ML estimates for real and hypothetical materials (not first-principles results)

Calculations on Ge₃₅Si₆Te₃₂Se₂₇ glass with ML-DFT (r2SCAN) (remark: a learned potential made the glass) yield an ε(0) of 17.6.
With ML-DFT (r2SCAN), we obtain for amorphous Zr67Bi33 oxide (remark: a learned potential made the glass) an ε(0) of 25.5.
With ML-DFT (r2SCAN), we obtain for Si₀.₇₉Y₀.₁₄Ga₀.₀₇O₀.₇₅₈N₀.₇₅₈ glass (remark: a learned potential made the glass) an ε(0) of 8.8.
With ML-DFT (r2SCAN), we obtain for In₅₁Se₃₇Te₁₂ glass (remark: a learned potential made the glass) an ε(0) of 23.2.
With ML-DFT (r2SCAN), we obtain for amorphous Al52Hf32Si16 oxynitride with 5% N (remark: a learned potential made the glass) an ε(0) of 11.0.
With ML-DFT (r2SCAN), we obtain for amorphous Al44Hf44Ca12 oxynitride with 41% N (remark: a learned potential made the glass) an ε(0) of 15.7.
Calculations on 70.4HfO₂–20.8Al₂O₃–5La₂O₃–3.8SiO₂ glass (mol%) with ML-DFT (r2SCAN) (remark: a learned potential made the glass) yield an ε(0) of 15.9.
With ML-DFT (r2SCAN), we obtain for amorphous Ba44Mg35Al21 oxide (remark: a learned potential made the glass) an ε(0) of 13.3.
With ML-DFT (r2SCAN), we obtain for amorphous Mg35Fe31Ga29Al5 oxide (remark: a learned potential made the glass) an ε(0) of 11.7.
Calculations on Ge₂₉Ga₂₁Se₅₀ glass with ML-DFT (r2SCAN) (remark: a learned potential made the glass) yield an ε(0) of 17.1.
With ML-DFT (r2SCAN), we obtain for Si₄₃Sn₆Se₃₇S₁₄ glass (remark: a learned potential made the glass) an ε(0) of 9.2.
Calculations on amorphous Ge45Ga10Sb23Se22 with ML-DFT (r2SCAN) (remark: a learned potential made the glass) yield an ε(0) of 25.2.
With ML-DFT (r2SCAN), we obtain for amorphous Sc53Au47 oxide (remark: a learned potential made the glass) an ε(0) of 18.5.
With ML-DFT (r2SCAN), we obtain for Ge₁₅S₄₆P₃₉ glass (remark: a learned potential made the glass) an ε(0) of 7.32.
Calculations on amorphous Y66Zr18P10C6 oxide with ML-DFT (r2SCAN) (remark: a learned potential made the glass) yield an ε(0) of 17.3.
Calculations on amorphous Ge71Zr17Bi12 oxide with ML-DFT (r2SCAN) (remark: a learned potential made the glass) yield an ε(0) of 9.6.
With ML-DFT (r2SCAN), we obtain for glassy Si-Y-Al-O-N (cation ratio Si:Y:Al = 39:36:25, N/(N+O) = 0.5) (remark: a learned potential made the glass) an ε(0) of 13.0.
Calculations on 80.2HfO₂–10.2Al₂O₃–9.6Nb₂O₅ glass (mol%) with ML-DFT (r2SCAN) (remark: a learned potential made the glass) yield an ε(0) of 18.3.
With ML-DFT (r2SCAN), we obtain for amorphous Hf79Te12Sn9 oxide (remark: a learned potential made the glass) an ε(0) of 18.2.
Calculations on 42.5Y₂O₃–24.2Al₂O₃–33.3HfO₂ glass (mol%) with ML-DFT (r2SCAN) (remark: a learned potential made the glass) yield an ε(0) of 16.2.
With ML-DFT (r2SCAN), we obtain for 46.4ZnO–43.1SnO₂–10.5Ga₂O₃ glass (mol%) (remark: a learned potential made the glass) an ε(0) of 14.0.
Calculations on 64.9ZrO₂–20.3Al₂O₃–14.9B₂O₃ glass (mol%) with ML-DFT (r2SCAN) (remark: a learned potential made the glass) yield an ε(0) of 14.5.
With ML-DFT (r2SCAN), we obtain for As₅₄Si₁₆Se₃₀ glass (remark: a learned potential made the glass) an ε(0) of 10.1.
Calculations on amorphous B69Na31 oxide with ML-DFT (r2SCAN) (remark: a learned potential made the glass) yield an ε(0) of 5.26.
Calculations on Zn₃₂O₂₇S₄₁ glass with ML-DFT (r2SCAN) (remark: a learned potential made the glass) yield an ε(0) of 10.5.
With ML-DFT (r2SCAN), we obtain for 59Ga₂O₃–41In₂O₃ glass (mol%) (remark: a learned potential made the glass) an ε(0) of 13.5.
Calculations on 57HfO₂–34SiO₂–9SrO glass (mol%) with ML-DFT (r2SCAN) (remark: a learned potential made the glass) yield an ε(0) of 11.9.
Calculations on 80.2ZnO–18.3SiO₂–1.5Al₂O₃ glass (mol%) with ML-DFT (r2SCAN) (remark: a learned potential made the glass) yield an ε(0) of 10.5.
With ML-DFT (r2SCAN), we obtain for Ge₅₃Se₄₇ glass (remark: a learned potential made the glass) an ε(0) of 21.3.
Calculations on amorphous Ta30C50H20 at 2.203 g/cm³ with ML-DFT (r2SCAN) (remark: a learned potential made the glass) yield an ε(0) of 15.3.
With ML-DFT (r2SCAN), we obtain for 32.6B₂O₃–51.9MgO–15.6La₂O₃ glass (mol%) (remark: a learned potential made the glass) an ε(0) of 11.2.
With ML-DFT (r2SCAN), we obtain for C₄₈H₁₉Si₂₆N₇ glass (2.228 g/cc) (remark: a learned potential made the glass) an ε(0) of 9.7.